Estimates from a network trained on simulations for known or invented materials:

HfPt2In7 (I4/mmm) was studied in ML-r2SCAN, where its interband ε2 (1.25 eV) equals 26.